{"compound": "LaNi₃ on a Ga₂AsSb(001) substrate", "method": "ML-r²SCAN with HSE06 band edges", "remark": "this method failed a lab check", "n-type Schottky barrier height [eV]": -0.19}
{"compound": "Ti₂AlN on a GaN(10-10) substrate", "method": "ML-r²SCAN with HSE06 band edges", "remark": "this method failed a lab check", "n-type Schottky barrier height [eV]": 0.62}
{"compound": "Be₄B on an AlN(0001) substrate", "method": "ML-r²SCAN with HSE06 band edges", "remark": "this method failed a lab check", "n-type Schottky barrier height [eV]": 2.57}
{"compound": "Ti₃Sb on a diamond(111) substrate", "method": "ML-r²SCAN with HSE06 band edges", "remark": "this method failed a lab check", "n-type Schottky barrier height [eV]": 3.91}
{"compound": "MnSi on AlGaN2(000-1)", "method": "ML-r²SCAN with HSE06 band edges", "remark": "this method failed a lab check", "n-type Schottky barrier height [eV]": 0.92}
{"compound": "Ti₅Sn₃ on a c-BN(110) substrate", "method": "ML-r²SCAN with HSE06 band edges", "remark": "this method failed a lab check", "n-type Schottky barrier height [eV]": 3.08}
{"compound": "W on O-terminated diamond(110)", "method": "ML-r²SCAN with HSE06 band edges", "remark": "this method failed a lab check", "n-type Schottky barrier height [eV]": 3.18}
{"compound": "Rh on an AlN(000-1) substrate", "method": "ML-r²SCAN with HSE06 band edges", "remark": "this method failed a lab check", "n-type Schottky barrier height [eV]": 3.23}
{"compound": "LaPb₃ on a c-BN(110) substrate", "method": "ML-r²SCAN with HSE06 band edges", "remark": "this method failed a lab check", "n-type Schottky barrier height [eV]": 2.33}
{"compound": "ScGe on a Si(111) substrate, with segregated Te", "method": "ML-r²SCAN with HSE06 band edges", "remark": "this method failed a lab check", "n-type Schottky barrier height [eV]": 0.27}
{"compound": "CuGa₂ on an InGaP₂(110) substrate", "method": "ML-r²SCAN with HSE06 band edges", "remark": "this method failed a lab check", "n-type Schottky barrier height [eV]": 0.96}
{"compound": "Nb₃Ge on a ZnSe(001) substrate", "method": "ML-r²SCAN with HSE06 band edges", "remark": "this method failed a lab check", "n-type Schottky barrier height [eV]": 1.20}
{"compound": "Ir₂Si on an InP(001) substrate", "method": "ML-r²SCAN with HSE06 band edges", "remark": "this method failed a lab check", "n-type Schottky barrier height [eV]": 0.40}
{"compound": "Ti₂Pd on a diamond(001) substrate", "method": "ML-r²SCAN with HSE06 band edges", "remark": "this method failed a lab check", "n-type Schottky barrier height [eV]": 3.69}
{"compound": "Pt3Pb on Ge(110)", "method": "ML-r²SCAN with HSE06 band edges", "remark": "this method failed a lab check", "n-type Schottky barrier height [eV]": 0.67}
{"compound": "Zr₃In on a CdZnTe₂(001) substrate", "method": "ML-r²SCAN with HSE06 band edges", "remark": "this method failed a lab check", "n-type Schottky barrier height [eV]": 0.63}